According to ML-r2SCAN+rVV10 with HSE06 band edges, Cd(0001)/monolayer PtSe2 (remark: this method failed a lab check) has an electron barrier of 0.55 eV.
According to ML-r2SCAN meta-GGA, AuGaSiO5 [Pnma] has an electronic permittivity by r2SCAN of 3.79.
At the ML-r2SCAN with HSE06 band edges level, a magnesium-for-copper substitution in CuAlO2 [P63/mmc] (remark: further charges may be stable) shows a transition level above valence band (0/-1) of 3.22 eV.
At the ML-r2SCAN+rVV10 level, amorphous GaGeS (atomic ratio Ga:Ge:S = 24:21:55) (remark: a learned potential made the glass) shows a density of 3.50 g/cm³.
According to ML-r2SCAN+rVV10, amorphous SnTeSe (atomic ratio Sn:Te:Se = 6:42:52) (remark: a learned potential made the glass) has a Young's modulus of 16.8 GPa.
At the ML-r2SCAN+U level, a neutral oxygen vacancy in Zn(NO3)2 [Pa-3] (in the oxygen-rich limit) shows a formation energy of 1.42 eV.
At the ML-r2SCAN meta-GGA level, La5CdInBiPt4 [I-43m] shows an estimated band gap of 0.00 eV.
According to ML-r2SCAN+rVV10 with HSE06 band edges, Co(0001)/monolayer Bi2Se3 (remark: this method failed a lab check) has an electron barrier of -0.80 eV.
At the ML-r2SCAN+rVV10 with HSE06 band edges level, fcc Al(111)/tetragonal SrHBr(001) (remark: this method failed a lab check) shows an electron barrier of 1.88 eV.
According to ML-HSE06 with spin–orbit coupling, the In0.125Al0.875N/Mg0.1875Cd0.125Zn0.6875O heterojunction (substrate: GaN(10−10)) (remark: this method failed a lab check) has a hole barrier from the first layer into the second of -0.38 eV.
According to ML-r2SCAN+rVV10, the tetragonal ZnSiAs2(110)/rhombohedral Ga2O3(01-12) interface (remark: this method failed a lab check) has a work of separation of 1.18 J/m².
According to ML-r2SCAN meta-GGA, Zr3Si2 on β-Ga2O3(100) has an interface energy of -2.42 J/m².
According to ML-r2SCAN with HSE06's shift, amorphous Hf–Mg–O–N (23.8 at.% Hf, 16.5 at.% Mg, 50.7 at.% O and 8.9 at.% N) (remark: a learned potential made the glass; this method failed a lab check) has an estimated Tauc gap of 4.29 eV.
At the ML-r2SCAN meta-GGA level, Rb3F8 [C2] shows an electron effective mass of 17.0 m_e.
At the ML-HSE06 hybrid DFT level, NaLiCO3 [P-6] shows an estimated band gap of 6.33 eV.
According to ML-r2SCAN meta-GGA, Ti2Cu3Al [P63/mmc] has a shear modulus of 77 GPa.
According to ML-r2SCAN+rVV10 with HSE06 band edges, monoclinic CuAl(001)/orthorhombic Si2N2O(110), lattice match 3 (remark: this method failed a lab check) has an electron barrier of 3.71 eV.
At the ML-HSE06 hybrid DFT level, Po2V2O5S2 [I4/mmm] shows an estimated band gap of 0.00 eV.
At the ML-r2SCAN meta-GGA level, Au3Ba/amorphous Al2O3, with 7 interfacial O atoms per nm² (remark: a learned potential made the glass; this method failed a lab check) shows an effective work function of 4.64 eV.
According to ML-r2SCAN with hybrid band edges, amorphous Ge0.7Zr0.3O2 on Si (remark: a learned potential made the glass; this method failed a lab check) has an electron barrier of 0.95 eV.
At the ML model of a learned potential level, amorphous As23Al19Sb14Te39Se5 shows a density of 5.06 g/cm³.
According to ML-r2SCAN+rVV10, KYCl4 [C2/c] has an estimated band gap of 5.19 eV.
At the ML-r2SCAN meta-GGA level, Sc2Pd2BiSb [Pm] shows an estimated band gap of 0.24 eV.
According to ML-HSE06 with spin–orbit coupling, Al0.375Ga0.625As/GaAs on InP(001) (remark: this method failed a lab check) has an electron barrier from the first layer into the second of -0.33 eV.
At the ML-r2SCAN meta-GGA level, Co2HfAl [P63/mmc] shows a formation energy of -0.38 eV/atom.
At the ML-r2SCAN+U level, Co and Cu on each other's sites in CuCo2(PO4)2 [P1] (charge: 0) shows an energy to exchange two nearby atoms of 0.65 eV.
According to ML-r2SCAN meta-GGA, the Ga impurity in Cu at T = 500 K has a free energy of segregation to grain boundaries of -0.23 eV.
According to ML-r2SCAN meta-GGA, LaAuIn [P-62m] has a shear modulus of 33.9 GPa.
According to ML-r2SCAN with HSE06 band edges, interstitial O in TiO2 [C2/m] (in the growth that favours it most) (remark: further charges may be stable) has a formation energy with Fermi level in mid gap of 2.35 eV.
At the ML-r2SCAN+D4 level, InSiSe [R-3m] shows an estimated band gap of 0.94 eV.
At the ML-r2SCAN+rVV10 with HSE06 band edges level, orthorhombic Ag3Sn(100)/hexagonal GaS(0001) (remark: this method failed a lab check) shows an electron barrier of 0.45 eV.
According to ML-r2SCAN meta-GGA, the (11-20) surface plane of CdIn4As4Se [R3m] has an ionization potential of 5.23 eV.